Estimated by a model fitted to DFT

## 4H-SiC, nearest-neighbor pair of an extra, interstitial Li atom and Ba on the C site
ML-estimated HSE06 results
binding energy (positive if they attract) (Ba_C(-2) + Li_i(+1) → Ba_C–Li_i(-1)): 1.89 eV

## monoclinic HfO2, complex of tungsten replacing a hafnium atom and a copper interstitial
ML-HSE06 results
complex binding energy with E_F at mid-gap: 0.16 eV